These notes report only estimates from a machine-learned model of what the named methods would give, not calculations or measurements. Some random noise has been added.

Note that the ML-HSE06 neutral binding energy (referenced to the two isolated neutral defects, positive if pairing is favoured) for an empty Zr lattice site immediately neighbouring In on the Zr sublattice in HfZrO4 is -0.2 eV.
Going by ML-HSE06, the total binding energy (energy released on assembling the neutral cluster from isolated neutral defects) for a vacancy decorated with two S and two B on adjacent substitutional sites in Ge (Fd-3m) should be 4.7 eV.
Modelling the H_i defect at an interface site in the CaGe (CrB type)/Si(001) stack (remark: an idealized interface) with ML-r2SCAN, one finds that the energy of segregation (dopant at the optimal interface site minus dopant in the semiconductor) is -1.9 eV.
For one Ru atom in an interstitial position at the interface that Si(111) forms with YGa2 (remark: an idealized interface), the bulk-to-interface segregation energy at the ML-r2SCAN level of theory is -1.9 eV.
With the ML-r2SCAN functional, the relaxed interfacial work of separation for the interface between Cr(110) and scheelite-type PbWO4(101) containing a sheet density of 5.6e14 F atoms per cm² (remark: not checked against measurements) works out to 0.5 J/m².
The table lists the ML-r2SCAN segregation energy (negative when the best interface site is more stable than a site inside the semiconductor) for substitutional N on the Ge site at the interface between Ni2Si (Co2Si type) and Ge(001) (remark: an idealized interface) as about -1.2 eV.
With exchange and correlation described by ML-r2SCAN, the dopant segregation energy (best interface site relative to the semiconductor interior, negative if the interface is preferred) for Mn at an interstitial site sitting between the IrSi film and the SiGe(001) surface (remark: an idealized interface) is -1.5 eV.
